Estimates for ideal, clean interfaces

MnGa(001) (P4/mmm)/CuAlO2(10-10) (P6_3/mmc) junction
functional: estimated r²SCAN+rVV10
remark: this method failed a lab check: work of separation
work of separation: 1.94 J/m²

NbN(100) (Fm-3m)/PbTe(110) (Fm-3m) junction
functional: estimated r²SCAN+rVV10
remark: this method failed a lab check: work of separation
work of separation: 0.97 J/m²

NiMnSb(111) (F-43m)/Ta(110) (Im-3m) junction
functional: estimated r²SCAN+rVV10
work of separation: 3.7 J/m²

LuNiSb(110) (F-43m)/KLaS2(0001) (R-3m) junction
functional: estimated r²SCAN+rVV10
work of separation: 0.29 J/m²